Estimated by a model fitted to DFT

Pnma Ru4Si3(001) on Fd-3m LaRh2(100) / ML-estimated r²SCAN+rVV10 / work of separation W_sep: 3.77 J/m^2
NbAs (101) [I4_1md] with a Cd (0001) [P6_3/mmc] overlayer / ML-estimated r²SCAN+rVV10 / work of separation W_sep: 1.52 J/m^2
CuSe2 (010) [Pnnm] with a NiTe2 (0001) [P-3m1] overlayer / ML-estimated r²SCAN+rVV10 / work of separation W_sep: 0.38 J/m^2
ZnP2 (001) [P4_32_12] with a Mo2GaC (0001) [P6_3/mmc] overlayer / ML-estimated r²SCAN+rVV10 (remark: this method failed a lab check: work of separation) / work of separation W_sep: 2.78 J/m^2
Pb (001) in contact with Mo-terminated cubic perovskite-structured SrMoO3 (001) / ML-estimated r²SCAN+rVV10 (remark: this method has passed no lab check, and failed one on pairs that react) / work of separation W_sep: 0.93 J/m^2
K3Bi (10-10) [P6_3/mmc] with a Cu2GeTe3 (101) [Imm2] overlayer / ML-estimated r²SCAN+rVV10 (remark: this method failed a lab check: work of separation) / work of separation W_sep: 0.64 J/m^2
NbP (001) [I4_1md] with a V3Ge (111) [Pm-3n] overlayer / ML-estimated r²SCAN+rVV10 / work of separation W_sep: 4.82 J/m^2
P42/nmc ZrO2(100) on Fm-3m BaF2(110) / ML-estimated r²SCAN+rVV10 / work of separation W_sep: 0.98 J/m^2
SrTl (111) [Pm-3m] with a Pd2Si (0001) [P-62m] overlayer / ML-estimated r²SCAN+rVV10 / work of separation W_sep: 2.06 J/m^2
I4/mcm TiSb2(101) on Cmm2 V2MoO8(010) / ML-estimated r²SCAN+rVV10 (remark: this method failed a lab check: work of separation) / work of separation W_sep: 1.84 J/m^2
FeP2 (101) [Pnnm] with a ZrRu (111) [Pm-3m] overlayer / ML-estimated r²SCAN+rVV10 (remark: this method failed a lab check: work of separation) / work of separation W_sep: 4.19 J/m^2
Na3P (10-10) [P6_3/mmc] with a TeO3 (10-11) [R-3c] overlayer / ML-estimated r²SCAN+rVV10 / work of separation W_sep: 2.36 J/m^2
Pm-3m LaCd(111) on Fddd RuAl2(101) / ML-estimated r²SCAN+rVV10 (remark: this method failed a lab check: work of separation) / work of separation W_sep: 2.21 J/m^2
Pt (100) [Fm-3m] with a PdGa (110) [P2_13] overlayer / ML-estimated r²SCAN+rVV10 / work of separation W_sep: 4.41 J/m^2
LaCuOS (101) [P4/nmm] with a Pt (100) [Fm-3m] overlayer / ML-estimated r²SCAN+rVV10 (remark: this method failed a lab check: work of separation) / work of separation W_sep: 1.93 J/m^2
Pt2Si3 (0001) [P6_3/mmc] with a ScGe (010) [Cmcm] overlayer / ML-estimated r²SCAN+rVV10 / work of separation W_sep: 2.51 J/m^2